Ir1 Mg3 Pd2(201) (Cmmm) by ML-DFT-r2SCAN → r²SCAN adsorption energy of NH3 -1.0 eV
O6 Si1 Ti2(110) (P42/mnm) by ML-r2SCAN+rVV10 → E_vac − E_VBM 7.9 eV
Mg(0001) (P63/mmc) contact to AlGaN2(010) (Pmc21) [wurtzite (10-10)] by ML-r2SCAN+rVV10 with HSE06 band edges (remark: this method failed a lab check) → Schottky barrier height for electrons 2.0 eV
Cd1 Mg1 Te2(110) (I-42d) by ML-r2SCAN+rVV10 → surface energy γ 0.4 J m⁻²
Pd1 Sr8 Zn2 (C2/m) by ML-PBEsol + SOC → electron-phonon resistivity at 300 K 73 micro-ohm cm
C-terminated W2C(110) covered by Ir(111) by ML-r2SCAN+rVV10 (remark: this method failed a lab check) → reversible work per unit area to separate the interface into two free surfaces 4.0 J m⁻²
monolayer BiOI on Pt(110) by ML-r2SCAN+rVV10 with HSE06 band edges (remark: this method failed a lab check) → Schottky barrier height for electrons -0.3 eV
CdSe(0001)–Y5Ge3 interface by ML-DFT-r2SCAN → energy per unit interface area -1.7 J m⁻²
C6H16Cu2N2O12 (P-1) by ML-r2SCAN+rVV10 → bulk modulus B_0 25 GPa
Ca2 Mo1 O5 (P21/c) by ML-DFT-HSE06 (remark: without LO-TO splitting) → highest-frequency Γ mode without LO–TO splitting 909 cm^-1
K3NaU3S8 (R-3m) by ML-r2SCAN+rVV10 → κ_L (avg., isotopically pure, 300 K, r2SCAN-BTE) 2.1 W/(m K)
Ru3Ge7 (Im-3m), (111) surface by ML-DFT-PBEsol → surface energy γ 1.3 J m⁻²